# ML estimates for materials that may not exist (not first-principles results)

* La5AuSi2 in I4/mcm: ML-r²SCAN hydrostatic bulk modulus 48 GPa